{"formula": "NaCu9Si2Ru (111) surface", "sg": "P4mm, no. 99", "xc": "ML-RPBE", "E_ads of OH (RPBE) [eV]": -0.44}
{"formula": "Al8Rh2Mn (011) surface", "sg": "Immm, no. 71", "xc": "ML-RPBE", "E_ads of CO (RPBE) [eV]": -1.02}
{"formula": "CuSi (001) surface", "sg": "Immm, no. 71", "xc": "ML-r2SCAN meta-GGA", "r²SCAN adsorption energy of H2O [eV]": -0.33}
{"formula": "MnNi4Ga3", "sg": "R-3m", "case": "(0001) surface", "xc": "an ML model of the study of adsorption in HSE06+D4 (starting from r2SCAN+rVV10's structures)", "adsorption energy of hydrogen from HSE06 with the D4 dispersion correction [eV]": -0.39}
{"formula": "AlZr3HfN3 (100) surface", "sg": "Pm-3m, no. 221", "xc": "ML-BEEF-vdW, on RPBE's structures", "energy of adsorption Ead of hydrogen at the BEEF-vdW level [eV]": -0.40}
{"formula": "rock-salt erbium monobismuthide (111) surface", "xc": "ML-RPBE", "N adsorption energy (RPBE) [eV]": -0.15}
{"formula": "Ru3Ni3Ta2 (112) surface", "sg": "Pmmm, no. 47", "xc": "ML-RPBE", "H adsorption energy (RPBE) [eV]": -0.75}
{"formula": "Pt5Ba8 (120) surface", "sg": "Amm2, no. 38", "xc": "ML-RPBE", "E_ads of OOH (RPBE) [eV]": 1.47}
{"formula": "Na5AsP2O10 (001) surface", "sg": "P-1, no. 2", "xc": "ML-r2SCAN meta-GGA", "Ead of H using r²SCAN [eV]": 0.97}
{"formula": "In6ZnY (100) surface", "sg": "P4/mmm, no. 123", "xc": "an ML model of the study of adsorption in HSE06 (starting from r2SCAN's structures)", "CH3 adsorption energy (HSE06) [eV]": 0.81}
{"formula": "Be4ZnTe5 (103) surface", "sg": "I-4m2, no. 119", "xc": "ML-RPBE", "E_ads of CO (RPBE) [eV]": -0.67}
{"formula": "ZrMgAs2 (100) surface", "sg": "I4_1/amd, no. 141", "xc": "ML-r2SCAN meta-GGA", "Ead of O using r²SCAN [eV]": -0.09}